Compound	Symmetry	Theory	Electronic part of the relative permittivity (εel)
PdNa2F6	P321	ML-HSE06	2.2